ML estimates for possibly hypothetical materials (not simulated directly):

ML-r2SCAN+U run on Ba2FeTeO6 in Immm, Fe and Te on each other's sites, charge: 0 finished: energy to exchange two nearby atoms = 1.72 eV
ML-r2SCAN run on Ba11Zn8Sb14 in C2/m finished: bulk modulus = 37.3 GPa
ML-r2SCAN run on Cu-Si-Nb glass (19 at.% Si and 17 at.% Nb, balance Cu) (remark: a learned potential made the glass) finished: formation energy = -0.06 eV/atom
an ML model of a learned potential run on amorphous Al77Sc10Ti7Sr6 oxynitride with 28% N finished: density = 3.25 g/cm³
ML-r2SCAN with HSE06's shift run on amorphous Se-Ge-Ga (31 at.% Ge and 26 at.% Ga, balance Se) (remark: a learned potential made the glass; this method failed a lab check) finished: predicted Tauc gap = 0.94 eV
an ML model of a dielectric-dependent hybrid+SOC run on LaLu0.75In0.25O3–YLu0.5Sc0.5O3 heterointerface, (001) orientation, at the in-plane lattice constant of SrTiO3 (remark: this method failed a lab check) finished: hole barrier from the first layer into the second = 0.18 eV
ML-r2SCAN run on UCoGe in Pnma finished: plasma frequency = 1.34 eV
ML-r2SCAN run on La2Pt2O5 in P42/m finished: shear modulus = 56 GPa
ML-r2SCAN+rVV10 run on Pb(111) on WSi2(110) (molybdenum disilicide structure) (remark: this method failed a lab check) finished: work of separation = 1.51 J/m²
ML-r2SCAN run on Dy11Y5O24 in I41 finished: static dielectric constant = 13.2
ML-r2SCAN run on Hf in Im-3m, dilute La solute finished: heat of solution from its element = 1.18 eV
ML-r2SCAN run on KNiBN in P4/nmm, neutral B vacancy, B-rich finished: formation energy = 3.05 eV